Machine-learning estimates, not calculations

bulk hexagonal BN, Hf on B's site next to interstitial H by surrogate HSE06 (remark: shallow levels aren't counted) -> +2/0 charge-state transition energy above the VBM 1.68 eV
zinc-blende AlAs, interstitial Li next to interstitial Li by surrogate HSE06 -> binding energy (positive if they attract) (Li_i(+1) + Li_i(+1) + 2 e⁻ → Li_i–Li_i(0)) -0.05 eV